Surrogate-model predictions

{"compound": "3C-CSi", "system": "V_Si-mediated Re_Si diffusion, 3+ charge state", "method": "estimated hybrid DFT (HSE06)", "migration barrier [eV]": 6.05}
{"compound": "AsGa", "system": "V_As-mediated O_As diffusion, 2+ charge state", "method": "estimated DFT (r2SCAN)", "migration barrier [eV]": 2.46}
{"compound": "SeZn", "system": "interstitial P (P_i) diffusion, 1+ charge state", "method": "estimated DFT (r2SCAN)", "migration barrier [eV]": 0.73}